ML estimates for known or invented materials

Mg(OH)<sub>2</sub> (Fd-3m), O vacancy (V<sub>O</sub>); ML-r2SCAN with HSE06 band edges (remark: further charges may be stable); (0/1+) CTL above the VBM 3.07 eV
Cs2WCl6 (C2/m); ML-r2SCAN+U+rVV10; effective mass (holes) 6.4 mₑ
K<sub>3</sub>MnO<sub>4</sub> (P2<sub>1</sub>); ML-HSE06; estimated band gap 3.67 eV
Nb<sub>36</sub>IrSi<sub>23</sub> (Pmm2), (001) face; ML-r2SCAN; surface energy γ 2.41 J m-2
a-SiLaO<sub>x</sub>N<sub>y</sub> (Si:La = 53:47, O:N = 62:38); ML-r2SCAN with HSE06's shift (remark: a learned potential made the glass; this method failed a lab check); estimated optical band gap E<sub>g</sub> from the Tauc plot 4.17 eV
MgGaNi<sub>5</sub>PtAu (P-1); ML-r2SCAN; rigidity modulus 62 GPa
crystalline Zr3AgOs4 on amorphous HfO2; ML-r2SCAN (remark: a learned potential made the glass); unrelaxed W<sub>sep</sub> 3.34 J m-2
Mg<sub>2</sub>TeSe (R-3m); ML-r2SCAN and r2SCAN+rVV10; ε<sub>s</sub> 18.5
CaIn<sub>2</sub>O<sub>4</sub> (Fd-3m), vanadium substituting for In, in the growth limit that most favours this defect; ML-r2SCAN with HSE06 band edges (remark: further charges may be stable); formation energy with the Fermi level at midgap -0.14 eV
Na2TiO3 (C2/c); ML-r2SCAN (remark: without LO-TO splitting); top zone-centre optical mode 786 cm⁻¹
ZrLiNaO3 (Fddd, #70); ML-r2SCAN+U; bulk elastic modulus 99 GPa
Ca<sub>4</sub>Mo<sub>3</sub>O<sub>12</sub>(SeO<sub>3</sub>) (P1); ML-HSE06; estimated band gap 4.61 eV
Mn (I-43m), S in dilute solid solution; ML-r2SCAN; ΔH<sub>sol</sub> (elemental solute reference) -0.59 eV
YCo(CP)6 (P63/mmc); ML-r2SCAN (remark: without LO-TO splitting); top zone-centre optical mode 1570 cm⁻¹
Sr<sub>3</sub>Ga<sub>2</sub>ThO<sub>8</sub> (P-3m1); ML-HSE06; estimated band gap 4.82 eV
Pt<sub>5</sub>Sb<sub>3</sub> (I4/mcm), (103) face; ML-r2SCAN; electron work function 4.63 eV
bilayer TaFe<sub>2</sub>Se<sub>2</sub>; ML-r2SCAN+rVV10 (remark: this method failed a lab check); W<sub>sep</sub> 0.358 J m-2
MgMnB<sub>14</sub> (R-3); ML-r2SCAN; effective mass (holes) 2.78 mₑ
Zr<sub>2</sub>Ni<sub>3</sub>As<sub>3</sub> (Pnma); ML-r2SCAN; E<sub>form</sub> -0.83 eV per atom
Tl<sub>2</sub>MgSnTe<sub>4</sub> (C2/c); ML-r2SCAN+rVV10; effective mass (holes) 0.53 mₑ
Sr<sub>2</sub>SnTe<sub>2</sub>S<sub>2</sub> (P2<sub>1</sub>/m); ML-r2SCAN and r2SCAN+rVV10; ε<sub>s</sub> 15.0
a-C<sub>19</sub>H<sub>72</sub>Nb<sub>5</sub>O<sub>4</sub> (mass density 1.902 g cm⁻³); ML-r2SCAN (remark: a learned potential made the glass); ε(0) 6.18
Ca<sub>2</sub>AuAs (P2<sub>1</sub>/m); ML-r2SCAN; CBM effective mass 0.28 mₑ
C<sub>15</sub>H<sub>11</sub>AsOS<sub>2</sub> (P4mm); ML-r2SCAN and r2SCAN+rVV10; ε<sub>s</sub> 3.86
1L ZrNCl contacted by Cu<sub>3</sub>Au (111); ML-r2SCAN+rVV10; unrelaxed work of adhesion 0.35 J m-2
Mg<sub>3</sub>Ni<sub>2</sub>Ga<sub>9</sub> (Immm); ML-r2SCAN+rVV10; bulk elastic modulus 84 GPa
CuInTe<sub>2</sub> (I-42d), N substituting for Te (N<sub>Te</sub>); ML-HSE06 (remark: further charges may be stable); (1−/0) CTL above the VBM 0.04 eV
Ho4Mn3Al2Ni6Ag (F-43m); ML-r2SCAN; bulk elastic modulus 107 GPa
Sr solute in Ni at 800 K; ML-r2SCAN; grain-boundary segregation free energy ΔG<sub>seg</sub> -2.17 eV
In<sub>0.3125</sub>Ga<sub>0.6875</sub>N/GaN on Al<sub>0.375</sub>Ga<sub>0.625</sub>N(0001); ML-HSE06 with spin–orbit coupling (remark: this method failed a lab check); valence-band offset (first layer minus the second layer) 0.40 eV
a-Te<sub>0.44</sub>Nb<sub>0.37</sub>Pb<sub>0.13</sub>Si<sub>0.06</sub>O<sub>2.055</sub>; ML-r2SCAN+rVV10 (remark: a learned potential made the glass); formation energy E<sub>f</sub> -1.98 eV per atom
MgAg/3C-SiC (110) contact; ML-r2SCAN; interface energy 2.22 J m-2